ML-r²SCAN+U shifted to the HSE06 gap gives Na2Ni3MnO8 (R-3) an index of refraction at 589 nm of 2.55. ML-r²SCAN+rVV10 shifted to the HSE06 gap predicts that Ge6H12NiN6O10 (P-1) has an index of refraction at 589 nm of 1.72.